## NiCoS2 (Pnnm)
ML-r²SCAN+U results
ΔHf: -0.4 eV per atom

## WMo2Ni3Sn3 (Pmmm)
ML-r2SCAN results
ΔHf: 0.1 eV per atom

## Sr3Mn2ZrO9 (P6_3/mmc)
ML-r²SCAN+U results
ΔHf: -2.9 eV per atom

## AgZnBS3 (I-42d)
ML-r²SCAN+rVV10 results
ΔHf: -0.5 eV per atom

## Mg2MnAl (P4/mmm)
ML-r2SCAN results
ΔHf: 0.0 eV per atom

## Ca2CuGe2O7 (P-42_1m)
ML-r2SCAN results
ΔHf: -2.2 eV per atom

## YPrCaN2 (P3)
ML-r2SCAN results
ΔHf: -1.3 eV per atom

## Ag2CdSnSe3S (P1)
ML-r²SCAN+rVV10 results
ΔHf: -0.4 eV per atom

## TiCr4B5Ir2Pd (I4mm)
ML-r2SCAN results
ΔHf: -0.4 eV per atom

## Pt7Al2Sn2SiTe8 (P-4m2)
ML-r²SCAN+rVV10 results
ΔHf: -0.5 eV per atom

## Ni4Ge (P-1)
ML-r2SCAN results
ΔHf: -0.1 eV per atom

## FrBaNbS4 (P2_1/m)
ML-r2SCAN results
ΔHf: -1.7 eV per atom